Estimated by a model fitted to DFT

Formula; Method; Remark; Result
orthorhombic Mo2C(101) on a cubic VN(100) substrate; estimated r2SCAN+rVV10; -; work per unit area to separate the interface into two free surfaces 3.31 J/m²
fcc Cu(100) on a pyrochlore Bi2Ir2O7(110) substrate; estimated r2SCAN+rVV10; -; work per unit area to separate the interface into two free surfaces 2.27 J/m²
antifluorite Rh2P(100) on a tetragonal Cu2WS4(001) substrate; estimated r2SCAN+rVV10; this method failed a lab check: work of separation; work per unit area to separate the interface into two free surfaces 2.04 J/m²
tetragonal V3B2(100) on a cubic GaAs(110) substrate; estimated r2SCAN+rVV10; this method failed a lab check: work of separation; work per unit area to separate the interface into two free surfaces 2.94 J/m²
tetragonal TiAl3(001) on an orthorhombic CoGe2(201) substrate; estimated r2SCAN+rVV10; -; work per unit area to separate the interface into two free surfaces 3.29 J/m²
Tl(0001)/bixbyite-type Sc2O3(110); estimated r2SCAN+rVV10; this method failed a lab check: a work of adhesion's change between two substrates; reversible work per unit area to separate the interface into two free surfaces 0.58 J/m²
orthorhombic TiGe2(010) on a tetragonal MnF2(101) substrate; estimated r2SCAN+rVV10; this method failed a lab check: work of separation; work per unit area to separate the interface into two free surfaces 0.74 J/m²
cubic LuNiSb(110) on a cubic Cu3VS4(110) substrate; estimated r2SCAN+rVV10; -; work per unit area to separate the interface into two free surfaces 1.6 J/m²